{"compound": "Mo3PtPb8W21Au2", "space_group": "P21/c, #14", "system": "neutral Pt vacancy, at the Pt-rich extreme", "method": "ML-r²SCAN", "defect formation energy [eV]": 2.52}
{"compound": "CsBeI3", "space_group": "C2/m, #12", "method": "ML-HSE06", "predicted E_gap [eV]": 4.95}